# Approximate values from a learned model for real and hypothetical materials (not simulated directly)

Compound	Functional	Remark	Schottky barrier to the conduction band [eV]
monolayer h-BN on PdBi2	ML-r2SCAN+rVV10 with HSE06 band edges	this method failed a lab check	2.5
monolayer Bi2Se3 on Cr(110)	ML-r2SCAN+rVV10 with HSE06 band edges	this method failed a lab check	-0.5
Fe(110) contact to 1L MoSe2	ML-r2SCAN+rVV10 with HSE06 band edges	this method failed a lab check	0.8
As(01-12) contact to 1L GaSe	ML-r2SCAN+rVV10 with HSE06 band edges	this method failed a lab check	1.1
Pb(110) contact to 1L antimonene	ML-r2SCAN+rVV10 with HSE06 band edges	this method failed a lab check	0.6
Pd(100) contact to 1L Sb2Te3	ML-r2SCAN+rVV10 with HSE06 band edges	this method failed a lab check	0.0
PtTe contact to 1L MoSSe (Se side down)	ML-r2SCAN+rVV10 with HSE06 band edges	this method failed a lab check	1.2
monolayer HfSe2 on TaS2	ML-r2SCAN+rVV10 with HSE06 band edges	this method failed a lab check	1.1
ZrN(100) contact to 1L GeS	ML-r2SCAN+rVV10 with HSE06 band edges	this method failed a lab check	0.4
monolayer Bi2Te3 on Mo(100)	ML-r2SCAN+rVV10 with HSE06 band edges	this method failed a lab check	-0.6
RhTe2 contact to 1L ZrS3	ML-r2SCAN+rVV10 with HSE06 band edges	this method failed a lab check	0.5
monolayer HfS2 on Al(100)	ML-r2SCAN+rVV10 with HSE06 band edges	this method failed a lab check	0.3
Al(111) contact to 1L SnSe2	ML-r2SCAN+rVV10 with HSE06 band edges	this method failed a lab check	0.4
VTe2 contact to 1L PbI2	ML-r2SCAN+rVV10 with HSE06 band edges	this method failed a lab check	0.6
Cu(110) contact to 1L ZrSe2	ML-r2SCAN+rVV10 with HSE06 band edges	this method failed a lab check	0.2
Nb(110) contact to 1L Sb2Te3	ML-r2SCAN+rVV10 with HSE06 band edges	this method failed a lab check	-0.2